Estimated by a model fitted to DFT

Q: What does ML-predicted HSE06 give for the nearest-neighbour configuration of the Ti_La substitutional defect and an interstitial F atom in rhombohedral LaAlO3 (remark: shallow levels aren't counted)?
A: The transition level below conduction band (+1/0) is 4.53 eV.

Q: What does ML-estimated HSE06 give for cadmium substituting for silicon paired with tungsten at a silicon site in Si2N2O (Cmc21) (remark: shallow levels aren't counted)?
A: The E_C − ε(0/-1) is 3.37 eV.

Q: What does ML-estimated HSE06 give for Re substituting for Hf with the P_Hf substitutional defect as its nearest neighbour in Hf0.5Zr0.5O2 in hafnia's polar orthorhombic form, with Hf and Zr in alternate (001) planes (remark: shallow levels aren't counted)?
A: The depth of the -2/-3 level below the CBM is 0.71 eV.

Q: What does ML-predicted HSE06 give for substitutional As on the Ga sublattice next to K on the Ga site in zinc-blende GaP (F-43m) (remark: shallow levels aren't counted)?
A: The transition level below conduction band (-1/-2) is 0.43 eV.

Q: What does estimated HSE06 give for the B_Ga-Li_Ga pair in monoclinic Ga2O3 (remark: shallow levels aren't counted)?
A: The energy of the 0/-1 transition below the conduction band bottom is 2.75 eV.

Task: estimate the ML-HSE06 result for substitutional Y on the B site next to a vacancy left by a missing As atom in zinc-blende BAs (remark: shallow levels aren't counted).
Answer: charge transition level (+1/0) below the conduction band minimum 1.22 eV

Q: What does ML-HSE06 give for the first-neighbour pair formed by the Ga_O substitutional defect and substitutional S on the O site in α-quartz SiO2 (remark: shallow levels aren't counted)?
A: The transition level below conduction band (+2/+1) is 5.9 eV.

Task: estimate the ML-predicted HSE06 result for a nearest-neighbor pair of a C atom at an interstitial site and P replacing a Ge atom in germanium (remark: shallow levels aren't counted).
Answer: +1/0 level below the conduction band minimum 0.4 eV

Task: estimate the ML-predicted HSE06 result for the Sn_Sc-H_i complex in cubic Sc2O3 (Ia-3) (remark: shallow levels aren't counted).
Answer: 0/-2 thermodynamic level below the CBM 0.98 eV

Q: What does ML-predicted HSE06 give for W on Ti's site next to interstitial Cu in anatase TiO2 (remark: shallow levels aren't counted)?
A: The distance of the +4/+3 level below the conduction band is 1.9 eV.

Q: What does ML-estimated HSE06 give for a nearest-neighbor pair of a Na interstitial and Ga replacing a Be atom in wurtzite BeO (remark: shallow levels aren't counted)?
A: The depth of the +2/0 level below the CBM is 3.39 eV.

Q: What does ML-HSE06 give for the S-on-Si substitution with N occupying one C site as its nearest neighbour in 3C-SiC (remark: shallow levels aren't counted)?
A: The transition level below conduction band (+3/+2) is 1.92 eV.